We used a machine-learned model to estimate what the named method would give for every value below; these are not calculations or measurements. Some random noise has been added.

The surrogate DFT-HSE06 data give the pair binding energy for neutral pair from neutral constituents (positive = bound) for a nearest-neighbor Al_Si–Pd_i pair in elemental silicon-I as about 1.3 eV.
For a system consisting of a substitutional tungsten impurity neighboring a substitutional bismuth impurity in Si-I, the surrogate DFT-HSE06 binding energy of the complex (positive if bound) for neutral defects is 1.62 eV.
For an Ag–Sn defect pair (Ag_Ge–Sn_Ge) in zinc-blende Si0.5Ge0.5 (an ordered alloy), surrogate DFT-HSE06 gives the pairing energy (neutral defects, positive if bound) as 0.2 eV.
The surrogate DFT-HSE06 value of the binding energy of the complex (neutral pair from neutral constituents, isolated defects minus complex) for Au on Ge's site next to interstitial vanadium in zinc-blende SiGe (F-43m, an ordered alloy) is 1.74 eV.
Evaluating the binding energy E<sub>b</sub> (positive if bound) for neutral defects for interstitial Mn next to interstitial Ti in elemental silicon-I with surrogate DFT-HSE06 gives 1.37 eV.
In surrogate DFT-HSE06, the binding energy (positive if they attract) (between neutral defects) associated with Br on Ge's site next to interstitial B in zinc-blende SiGe (F-43m, an ordered alloy) is 3.57 eV.
Turning to a complex of interstitial Cr and Pt at the Si position in zinc blende Si0.5Ge0.5 (F-43m, no. 216, atomically ordered alloy), the surrogate DFT-HSE06 binding energy (positive if they attract) (between neutral defects) amounts to 1.56 eV.
